Rough figures, taken from calculations and perturbed at random.

For a system consisting of the copper-gallium pair (Cu_i–Ga_Si) in alpha-quartz silicon(IV) oxide (P3221, #154) (remark: the host may rearrange around Ga_Si–Cu_i(-2)), the approximate r2SCAN metastable (-/2-) double acceptor level above the valence band is about 5.09 eV.
According to approximate HSE06, the three-dimensional migration energy for Mo_i diffusion in anatase titanium(IV) oxide (q=+6) equals 2.24 eV.
Question: For a Rh2Si contact on AlGaN2(000-1) (remark: this method failed its lab check), what is the Φ_Bn in approximate r2SCAN with HSE06 band edges? Answer: about 2.28 eV.
The approximate r2SCAN 3D migration energy E_m (upper bound) for Sb_i diffusion in bulk 2H-tungsten(IV) selenide (q=0, unpaired electrons: 1) (remark: r2SCAN's barrier changed by -0.13 eV from the smaller supercell to the larger, so it may not be converged in the cell's size) is about 2.33 eV.
For tellurium occupying Ge or Si lattice sites at the interface of Si0.75Ge0.25 on (001)-oriented silicon (1.69×10¹⁴ per cm²) (remark: the alloy is an ordered stand-in), the energy change on moving the impurity from the main interface site to the Ge site in the second atomic layer of Si0.75Ge0.25 at the approximate r2SCAN level of theory is 0.1 eV.
Checked the approximate r2SCAN with HSE06 band edges Φ_Bn for a Zr2Si contact on Si(100), with P segregated at the interface (remark: this method failed its lab check) and got 0.43 eV.
For reference, the approximate r2SCAN+rVV10 work of interfacial separation per unit area for TiN(001)/C-ended W2C(110) is about 1.90 J/m^2.
Density functional theory with approximate r2SCAN+rVV10 with HSE06 band edges puts the ΔE_c (BN relative to MoSi2N4) for a BN/MoSi2N4 van der Waals heterostructure at 2.49 eV.
The segregation energy per point defect that approximate r2SCAN assigns to the Ru (11-21) GB with S at interstitial sites 1 and 2 as well as the large-volume substitutional site is -1.67 eV.
The predicted pairing energy for neutral pair from neutral constituents (positive if bound) for the magnesium-carbon pair (Mg_B–C_N) in boron nitride (F-43m, #216), using approximate HSE06, is about 1.69 eV.
Estimated segregation energy per point defect for a (21-30) grain boundary in ruthenium with sulfur occupying interstitial position 1 (approximate LDA (VASP, on a learned potential's structure, mesh ang: 32)): about -3.14 eV.
Property: pairing energy for neutral pair from neutral constituents (positive if bound); system: the nitrogen-nitrogen pair (N_i–N_Si) in diamond cubic elemental silicon; approximate HSE06 value: 2.4 eV.
The approximate r2SCAN+rVV10 with HSE06 band edges number for the ΔE_c (MoTeS relative to WSeTe) of a MoTeS/WSeTe van der Waals heterostructure (remark: unreliable, as it has next to no gap) is about -1.2 eV.
For reference, the approximate r2SCAN migration barrier within the (0 0 1) plane for F_i diffusion in 4H-carborundum (q=-1) is about 2.75 eV.
